ZrPN3 (C2/c, no. 15), interstitial Li (Li_{i}) by ML-HSE06 (remark: further charges may be stable) -> transition level above valence band (+1/0) 3.2 eV
Sc6C2PS3 (C2/m, no. 12) by ML-r2SCAN -> plasma frequency 3.3 eV
P6_3/mmc K3P(0001) covered by R-3 ScCl3(0001) by ML-r2SCAN+rVV10 (remark: this method failed a lab check) -> work of separation 0.4 J/m²
PbLaO2Cl (I4mm) by ML-r2SCAN+rVV10 -> mean electron effective mass 0.5 electron masses
B-terminated aluminium diboride-type MgB2(0001) covered by Ni(001) by ML-r2SCAN+rVV10 (remark: this method failed a lab check) -> work of separation 5.6 J/m²
IrNiSr2N6 (P2_1/c, no. 14) by ML-r2SCAN+U (remark: without LO-TO splitting) -> highest zone-center phonon frequency 1557 cm⁻¹
crystalline WZrN2 deposited on amorphous ZrO2, interfacial oxygen 7 nm⁻² by ML-r2SCAN (remark: a learned potential made the glass) -> unrelaxed work of separation 4.3 J/m²
I-42m Cu2HgGeS4(110) with a Fm-3m YN(100) overlayer by ML-r2SCAN+rVV10 with HSE06 band edges -> valence offset (film less substrate) 0.0 eV
AlSb/Al0.25Ga0.75As0.875P0.125 heterojunction (substrate: InAs(001)) by ML-HSE06+SOC (remark: this method failed a lab check) -> hole barrier from the first layer into the second 0.0 eV
Nb2ThCaO8(100) (C2, no. 5) by ML-r2SCAN+D4 -> ionization potential 6.8 eV
ScRh3/GaSb(001) by ML-r2SCAN -> interface energy -0.1 J/m²
Cs6SiIrAu14(01-12) (R-3m, no. 166) by ML-r2SCAN -> adsorption energy of NH3 by r2SCAN -0.8 eV